# Neural-network predictions for materials that may not exist (not calculations)

| crystal | symmetry | system | method | result |
|---|---|---|---|---|
| Mg3AlCu2P5O19 | C2 | - | ML-HSE06 hybrid DFT | formation energy per atom -2.36 eV atom⁻¹ |
| Ca$_{2}$CuAlO$_{4}$ | P4/mmm, No. 123 | (100)-oriented surface | ML-r2SCAN meta-GGA | valence band maximum below the vacuum level 3.76 eV |
| U2Nb3Ge4 | Pnma | Nb and U on each other's sites, charge: 0 | ML-r2SCAN meta-GGA | energy required to interchange two atoms on nearby lattice sites 1.41 eV |
| TaBSi | Amm2, No. 38 | - | ML-r2SCAN meta-GGA | modulus of elasticity in shear 168 GPa |
| LaScN2 | P3 | - | ML-r2SCAN meta-GGA | optical permittivity ε$_{opt}$ 7.43 |
| BaH$_{2}$ | Fm$\bar{3}$m, No. 225 | - | ML-r2SCAN meta-GGA | formation energy per atom -0.57 eV atom⁻¹ |
| Zr$_{3}$Ni$_{2}$PdAl$_{3}$ | P$\bar{6}$2m, No. 189 | - | ML-r2SCAN meta-GGA | modulus of elasticity in shear 69 GPa |
| BSbW$_{2}$O$_{9}$ | Pnma, No. 62 | - | ML-r2SCAN meta-GGA | estimated bandgap 3.44 eV |